Estimated by a model fitted to DFT

compound; theory; remark; interfacial work of separation [J/m2]
Mo3Te4(10-11)/Mo5Si3(110) interface; estimated r2SCAN+rVV10; -; 2.1
AgGaSe2(101)/ZnCl2(010) interface; estimated r2SCAN+rVV10; -; 0.5
Fm-3m HfO2(111) on F-43m BN(110); estimated r2SCAN+rVV10; -; 1.4
BaNbO3(100)/Cu2CdSiTe4(001) interface; estimated r2SCAN+rVV10; this method failed a lab check: work of separation; 1